Q: What does ML-r2SCAN give for Ca3Si12Ag12Pd2 (space group P21, #4)?
A: The universal anisotropy index A^U is 0.227.

Task: estimate the ML-r2SCAN result for NbCoAs (space group Pmmm).
Answer: vibrational free energy at 100 K 33.2 meV/atom

Task: estimate the ML-r2SCAN result for MnNi2CdSb2 (space group I-42d, #122).
Answer: volume magnetization μ_0M 0.458 T

Task: estimate the ML-r2SCAN+U result for SrMo(PO4)2 (space group P-3, #147).
Answer: universal anisotropy index A^U 1.57

Task: estimate the ML-r2SCAN+rVV10 result for Y6Sn2BiSe3 (space group C2/m, #12).
Answer: R at λ = 450 nm 35.8 %

Task: estimate the ML-r2SCAN result for Ba2CaCrN4 (space group Pmmn, #59).
Answer: polaron binding energy E_p (holes) 121 meV

Q: What does ML-r2SCAN give for LaCo4Si4 (space group P42/n, #86)?
A: The R at λ = 450 nm is 46.2 %.

Q: What does ML-r2SCAN give for CaAg8Al2 (space group C2/m)?
A: The R at λ = 650 nm is 74.1 %.